hexagonal In₆Ni₅La₇Ge₃ (space group P6̄); ML-r2SCAN meta-GGA; free-carrier plasma frequency 1.84 eV
YNb4Mg4 (space group I41/acd); ML-r2SCAN meta-GGA; free-carrier plasma frequency 3.18 eV
tetragonal SnInYSr (space group P4̄m2); ML-r2SCAN meta-GGA; free-carrier plasma frequency 3.60 eV
orthorhombic Co₂LuSi₂ (space group Pbcm); ML-r2SCAN meta-GGA; free-carrier plasma frequency 2.68 eV
orthorhombic In₂ZnPd₃Zr₃ (space group Amm2); ML-r2SCAN meta-GGA; free-carrier plasma frequency 2.81 eV
NbPd3Sc (space group C2/c); ML-r2SCAN meta-GGA; free-carrier plasma frequency 3.46 eV
trigonal Zn₄AgRh₃ (space group P3̄1m); ML-r2SCAN meta-GGA; free-carrier plasma frequency 4.90 eV
hexagonal NiTmP (space group P6₃/mmc); ML-r2SCAN meta-GGA; free-carrier plasma frequency 3.85 eV